{"compound": "In5Sn2Sb4", "space_group": "P2/m", "method": "ML-r2SCAN+rVV10", "intraband plasma frequency [eV]": 4.26}
{"compound": "Y4Ag3Si5 (yttrium silver silicide)", "space_group": "P-6m2", "method": "ML-r²SCAN", "intraband plasma frequency [eV]": 3.03}